Values estimated by a neural network for materials that may not exist (not calculations):

rhombohedral GaS (R3̄m, rhombohedral), Sb substitutional on S (SbS), growth conditions most conducive to defect formation; ML-r²SCAN+rVV10 with HSE06 band edges (remark: further charges may be stable); formation energy for EF in the middle of the band gap: 0.89 eV
orthorhombic CrScMnO₈ (Pmmn, orthorhombic), Cr on the Mn site (CrMn), growth conditions most conducive to defect formation; ML-r²SCAN with HSE06 band edges (remark: further charges may be stable); formation energy for EF in the middle of the band gap: 0.33 eV
orthorhombic VRbO₃ (Pbcm, orthorhombic), O vacancy (Vac_O), growth conditions most conducive to defect formation; ML-r²SCAN with HSE06 band edges (remark: further charges may be stable); formation energy for EF in the middle of the band gap: 0.02 eV
monoclinic Tb₂Ba₂O₅ (P2₁/c, monoclinic), Zr substitutional on Tb (ZrTb), growth conditions most conducive to defect formation; ML-r²SCAN with HSE06 band edges (remark: further charges may be stable); formation energy for EF in the middle of the band gap: -0.88 eV
orthorhombic GaMg₂SbN₄ (Pmn2₁, orthorhombic), Cr substitutional on Ga (CrGa); an ML model of the study of a defect (r²SCAN, against HSE06's band edges) (remark: further charges may be stable); ΔHf of the defect at EF = E_VBM + Eg/2 in its most favorable growth limit: 0.85 eV
rhombohedral ordered Mg₀.₂Cd₀.₈S (R3m, rhombohedral), P substitutional on S (PS), growth conditions most conducive to defect formation; ML-r²SCAN+rVV10 with HSE06 band edges (remark: further charges may be stable); formation energy for EF in the middle of the band gap: 1.26 eV
cubic RuNbSb (F4̄3m, cubic), Se substitutional on Sb (SeSb), growth conditions most conducive to defect formation; ML-r²SCAN with HSE06 band edges (remark: further charges may be stable); formation energy for EF in the middle of the band gap: 0.72 eV
tetragonal Ra₂Ge₇O₁₆ (P4₂/n, tetragonal), Ra self-interstitial (Raᵢ); an ML model of the study of a defect (r²SCAN, against HSE06's band edges, with one trapped carrier's self-interaction removed) (remark: further charges may be stable); ΔHf of the defect at EF = E_VBM + Eg/2 in its most favorable growth limit: 2.09 eV